Estimated by a model fitted to DFT

At the ML-hybrid DFT (HSE06) level, a nearest-neighbor Br(C)–Re(C) pair in 4H-CSi (remark: shallow levels aren't counted) shows a (3+/2+) charge transition level above the VBM of 1.44 eV.
According to ML-estimated hybrid DFT (HSE06), Ag on Zr's site next to Ta on Hf's site in HfZrO4 (Pc) (an ordered alloy) (remark: shallow levels aren't counted) has a (2+/+) charge transition level above the VBM of 0.41 eV.